monoclinic Ca6Ge2P6O25 [P2] | ML-r2SCAN | density of states effective mass for electrons 0.6 m_e
trigonal Cs2LaTa6O3Cl15 [P-31c] | ML-r2SCAN+rVV10 | density of states effective mass for electrons 12 m_e
monoclinic NaSm(PO4)F [C2/m] | ML-r2SCAN | density of states effective mass for electrons 0.6 m_e
trigonal Sr3MgGe2O8 [P-3m1] | ML-r2SCAN | density of states effective mass for electrons 0.4 m_e